Estimates, from a fitted model

Columns: ML-estimated coefficient of thermal conductivity [W/(cm K)]; ML-estimated formation enthalpy [eV per atom]; ML-estimated Debye temperature θ_D [K]; ML-estimated average atomic volume [Å^3]; ML-estimated melting point [K]
In0.96Cu1.04Se2.3 0.0476 -0.50 220 24.2 1182
CuCr0.89Sn1.11S4 0.0126 -0.64 300 19.01 1185
RbFe2Cl5 0.0103 -1.5 200 24.9 804
iron(III) sulfide 0.051 -0.54 380 15.86 1193
BeSiAsP (Cc, no. 9) 0.337 -0.39 530 17.56 1743
BaSr2Sb2 (P-3m1, no. 164) 0.0193 -1.2 180 41.4 1593
AlMo4Se8 0.0355 -0.78 290 20.2 1606
Mn2Fe0.35Co1.65P2 0.0459 -0.60 500 11.71 1444